Estimated by a model fitted to DFT

the P-3m1 Zr5Te6(11-20)/P4/mbm Nb3Si2(100) interface was studied in ML-r2SCAN+rVV10, where its W_sep equals 3.3 J/m^2.
Within ML-r2SCAN+rVV10, the P6_3/mmc Ru(10-10)/I4_1/a SrZnF4(101) interface (remark: this method failed a lab check: work of separation) is found to have a W_sep of 1.3 J/m^2.
Within ML-r2SCAN+rVV10, Ca(111) on B-ended YB2(0001) (aluminium diboride structure) (remark: this method has passed no lab check, and failed one on pairs that react) is found to have a W_sep of 3.8 J/m^2.
Within ML-r2SCAN+rVV10, the Fm-3m Cu(111)/Pm-3m SmRh(111) interface is found to have a W_sep of 3.1 J/m^2.